Rough figures, taken from calculations and perturbed at random

monoclinic hafnium oxide (#14), interstitial H (Hᵢ) | approximate HSE06 | (+1/−1) charge transition level below the CBM 2.1 eV